Estimates, from a fitted model

# ML-estimated compression modulus [GPa]
PdS11Sn3Zr3 43.4
C3CdO4 32.2
CdNbP 123
orthorhombic Rb1.7K0.3Ni2Ge2S7 [Pnn2, No. 34] 26.3
Fe3Ga2O12Si3 175
Ir0.81Ru0.19 338
S7Ti2Yb2 75
F13I2MgRb 17.5
LaAl0.21Ni4.79 138
B4FeNaO8 85
Ga0.943O0.25Br0.75 22.3
BaCeOP 60
BInTiZr 117
Ni3O11Si3Te 113
B6Cl8N12Sr13 53
Tm2Ni3Ge5 121
BiCo2Mn 133
BaLi2Si2Zn2 46.4
PtSc2Si2 135
Al2Fe3Ge3O15S 88
Li2SiFeO5 96
Mo9P4 250
KFeBr4 12.1
FeGe1.98Si0.02 132
Mg0.49Fe0.483Ti0.0243V0.0027O 156
tetragonal B2Pt2WYb [I4/mmm, No. 139] 224
Au2Os 228
Al2CaO9P2 76
FeMnS3 59
Pt5V3 242
Cr0.45Re0.55O2 231
Pr0.01Gd0.99 37.6